Estimates from a network trained on simulations:

amorphous Al$_{0.6}$Si$_{0.4}$O$_{1.7}$/SiGe | ML-r²SCAN with hybrid band edges (remark: a learned potential made the glass; this method failed a lab check) | conduction band offset (insulator relative to the semiconductor): 2.7 eV
amorphous Si0.7Nd0.3O1.85 on Si | ML-r²SCAN with hybrid band edges (remark: a learned potential made the glass; this method failed a lab check; 4f levels left out) | conduction band offset (insulator relative to the semiconductor): 2.4 eV
amorphous Al$_{0.9}$Sc$_{0.1}$O$_{1.5}$/4H-SiC | ML-r²SCAN with hybrid band edges (remark: a learned potential made the glass; this method failed a lab check) | conduction band offset (insulator relative to the semiconductor): 1.1 eV
amorphous Sc$_{0.7}$Ti$_{0.3}$O$_{1.65}$/4H-SiC | ML-r²SCAN with hybrid band edges (remark: a learned potential made the glass; this method failed a lab check) | conduction band offset (insulator relative to the semiconductor): 0.1 eV
amorphous Nb$_{0.9}$Ge$_{0.1}$O$_{2.45}$/single-layer MoSe$_2$ | ML-r²SCAN with hybrid band edges (remark: a learned potential made the glass; this method failed a lab check) | conduction band offset (insulator relative to the semiconductor): -0.1 eV
amorphous Ge0.5Nb0.5O1.93N0.21 on GaN | ML-r²SCAN with hybrid band edges (remark: a learned potential made the glass; this method failed a lab check) | conduction band offset (insulator relative to the semiconductor): 1.0 eV
amorphous Sm$_2$O$_3$/SiGe$_3$ | ML-r²SCAN with hybrid band edges (remark: a learned potential made the glass; this method failed a lab check; 4f levels left out) | conduction band offset (insulator relative to the semiconductor): 2.0 eV
amorphous Si$_{0.9}$Al$_{0.1}$O$_{1.95}$/Ge | ML-r²SCAN with hybrid band edges (remark: a learned potential made the glass; this method failed a lab check) | conduction band offset (insulator relative to the semiconductor): 4.4 eV